Estimates for ideal, clean interfaces

Q: What does ML-estimated r2SCAN+rVV10 give for I4/mcm Cr5B3(001) on I41/amd TiO2(112) (remark: this method failed a lab check: work of separation)?
A: The ideal work of separation is 2.85 J/m2.

Task: estimate the ML-estimated r2SCAN+rVV10 result for TlBiS$_2$(0001) grown on BaMoO$_4$(112).
Answer: ideal work of separation 0.31 J/m2

Task: estimate the ML-estimated r2SCAN+rVV10 result for Nb$_2$GaC(0001) grown on LaLuO$_3$(100) (remark: this method failed a lab check: work of separation).
Answer: ideal work of separation 2.12 J/m2

Task: estimate the ML-estimated r2SCAN+rVV10 result for cubic CdS(110) grown on NaInSe$_2$(10$\bar{1}$4).
Answer: ideal work of separation 0.56 J/m2

Task: estimate the ML-estimated r2SCAN+rVV10 result for the SiO$_2$(001) (α-cristobalite structure)/Pt(001) interface (remark: this method failed a lab check: a work of adhesion's change between two substrates).
Answer: ideal work of separation 1.85 J/m2

Q: What does ML-estimated r2SCAN+rVV10 give for Fm-3m ZrB12(100) on I-42d CaGeN2(001) (remark: this method failed a lab check: work of separation)?
A: The ideal work of separation is 3.25 J/m2.

Q: What does ML-estimated r2SCAN+rVV10 give for PdGa(100) grown on PtTe$_2$(0001)?
A: The ideal work of separation is 1.02 J/m2.

Q: What does ML-estimated r2SCAN+rVV10 give for Pm-3m Fe4N(111) on R-3 ZnSnF6(11-20) (remark: this method failed a lab check: work of separation)?
A: The ideal work of separation is 1.46 J/m2.

Q: What does ML-estimated r2SCAN+rVV10 give for HoMg(110) grown on Na$_2$Se(110) (remark: this method failed a lab check: work of separation)?
A: The ideal work of separation is 0.85 J/m2.

Task: estimate the ML-estimated r2SCAN+rVV10 result for RbBr(100) grown on AlF$_3$(10$\bar{1}$4).
Answer: ideal work of separation 0.3 J/m2

Task: estimate the ML-estimated r2SCAN+rVV10 result for Zr(0001) grown on LaPb$_3$(111).
Answer: ideal work of separation 2.31 J/m2

Q: What does ML-estimated r2SCAN+rVV10 give for VRh$_3$(111) grown on TbHg(111)?
A: The ideal work of separation is 3.45 J/m2.

Task: estimate the ML-estimated r2SCAN+rVV10 result for Na$_2$Se(110) grown on Ba$_2$HfS$_4$(001).
Answer: ideal work of separation 0.4 J/m2

Task: estimate the ML-estimated r2SCAN+rVV10 result for HfB$_2$(11$\bar{2}$0) grown on Bi$_4$Ge$_3$O$_{12}$(100) (remark: this method failed a lab check: work of separation).
Answer: ideal work of separation 1.94 J/m2

Q: What does ML-estimated r2SCAN+rVV10 give for TlInTe$_2$(211) grown on PbSe(100)?
A: The ideal work of separation is 0.41 J/m2.

Q: What does ML-estimated r2SCAN+rVV10 give for Nb$_2$AlC(0001) grown on GdSb(100)?
A: The ideal work of separation is 3.07 J/m2.